Task: estimate the ML-DFT-r2SCAN result for tetragonal Ni1 Ti1 Zr1 [I4/mmm, tetragonal].
Answer: estimated E_gap 0.0 eV

Q: What does ML-DFT-PBEsol give for CrCoB2 [Pnma]?
A: The bulk elastic modulus is 313 GPa.